Estimates, from a fitted model

For each compound: ML-estimated thermal conductivity k [W/(m K)]; ML-estimated enthalpy of formation [eV/atom]; ML-estimated mean atomic volume [Å³]; ML-estimated highest optical phonon frequency [cm⁻¹]; ML-estimated melting point T_m [kelvin]
GeIn6Se10, 0.95 -0.58 27 261 1100
K9TmW6O24 [R-3], 1.37 -2.45 17.4 977 1200
Bi2S2Se0.3Te0.7, 0.63 -0.29 28 241 970
F3N, 2.02 -0.56 15.7 1528 77
Si2Ge3O6, 4.21 -2.13 15.1 981 1000
YOSbSe2, 1.65 -1.73 22 457 1300
Zn0.62Be0.38Se, 5.9 -0.90 20 511 1600
BeSnN2, 24.9 -0.50 10.8 815 1800
CaMg0.8Cd1.2Sb2, 1.81 -0.62 28 221 1200
TmSbPd, 3.04 -1.19 23 174 1800
Zr0.51Nb0.49CoAs, 5.3 -0.75 14.8 327 1800
EuY2S4, 1.64 -2.43 24 324 1900
AgBi3SeS4, 0.54 -0.30 25 271 990
NiSn2, 52 -0.24 19.4 179 1000
Hf3Ni3Ag4, 21.9 -0.29 16.2 225 1500
Al2Fe, 9.2 -0.30 13.1 427 1500
Ca3.26Y0.74Bi3 [I-43d], 1.17 -1.00 31 203 1700
Zr0.72CoTe0.28Sb, 4.63 -0.65 19.2 277 1600
Ag0.9K0.1GaSe2, 0.64 -0.56 25 263 1100
P0.988Ge0.012, 14.1 -0.02 21 501 860
SbIrC, 24.3 0.17 15.5 641 1500
Ba8Gd2Ga7SbO24, 1.71 -2.82 16.0 784 1900
SmTi6N9, 4.71 -1.63 10.6 776 2100
Ag3VSe4, 0.75 -0.34 26 342 940